# Properties predicted by machine learning for possibly hypothetical materials (not simulated directly)

ML-r2SCAN predicts that Zr6Ti3Zn9N2O (P1) has an atomization energy per atom of 4.39 eV per atom. ML-r2SCAN gives YRuIn (Pnma) an atomization energy per atom of 4.71 eV per atom. ML-r2SCAN predicts that Rh3PtGe2 (Pmc21) has an atomization energy per atom of 5.44 eV per atom. ML-r2SCAN+rVV10 predicts that the bismuth niobium oxide BiNbO₅ (Immm, no. 71) has an atomization energy per atom of 5.17 eV per atom. ML-r2SCAN gives Hf₂GeGa₃ (C2, no. 5) an atomization energy per atom of 4.67 eV per atom. ML-r2SCAN+rVV10 predicts that TiBiTe₃As₂ (P6₃/mmc, no. 194) has an atomization energy per atom of 3.31 eV per atom. ML-r2SCAN gives the Mo-Mn-Rh compound Mo₂MnRh₃ (P6₃/mmc, no. 194) an atomization energy per atom of 5.32 eV per atom. ML-r2SCAN predicts that Y₂Sc₃Ga₄Co₅Ru₂ (I4̄2m, no. 121) has an atomization energy per atom of 4.64 eV per atom. ML-r2SCAN+rVV10 predicts that CH3SnNa3O7P2 (P21/m) has an atomization energy per atom of 4.63 eV per atom. ML-r2SCAN+rVV10 predicts that the lead copper iodide PbCuI₂ (I4̄2d, no. 122) has an atomization energy per atom of 2.82 eV per atom. ML-r2SCAN+rVV10 gives SiAs₄Se₇ (P3̄m1, no. 164) an atomization energy per atom of 3.08 eV per atom. ML-r2SCAN+rVV10 gives the chromium vanadium telluride CrV₆Te₈ (P3̄m1, no. 164) an atomization energy per atom of 4.03 eV per atom. ML-r2SCAN predicts that the La-Au-Pd compound LaAu₂Pd₃ (P6/mmm, no. 191) has an atomization energy per atom of 4.48 eV per atom. ML-r2SCAN gives GaFe₃SiNiPd₃ (P3̄m1, no. 164) an atomization energy per atom of 4.54 eV per atom. ML-r2SCAN predicts that Nd₂Zn₂Ga₁₁CuMo₂ (R3̄m, no. 166) has an atomization energy per atom of 3.51 eV per atom. ML-r2SCAN predicts that KLiCeS3 (P-1) has an atomization energy per atom of 4.33 eV per atom. ML-r2SCAN gives AlPaN2Se (I4mm) an atomization energy per atom of 6.02 eV per atom. ML-r2SCAN+rVV10 gives Ba₃CTe (P6₃/mmc, no. 194) an atomization energy per atom of 4.26 eV per atom. ML-r2SCAN+rVV10 predicts that Pb₂CuSiO₄ (R3̄m, no. 166) has an atomization energy per atom of 4.93 eV per atom. ML-r2SCAN+rVV10 gives As₇CoCr₂₄S₄₈ (P1, no. 1) an atomization energy per atom of 4.00 eV per atom. ML-r2SCAN+rVV10 predicts that C13H17N3O (P21) has an atomization energy per atom of 4.76 eV per atom. ML-r2SCAN gives the Ba-Pt-Pb compound Ba₂Pt₂Pb (C2/c, no. 15) an atomization energy per atom of 4.46 eV per atom. ML-r2SCAN predicts that SrGa₄CoSnPd₃ (R3̄m, no. 166) has an atomization energy per atom of 3.84 eV per atom. ML-r2SCAN gives the lanthanum nitride La₅N₄ (P2₁, no. 4) an atomization energy per atom of 5.69 eV per atom.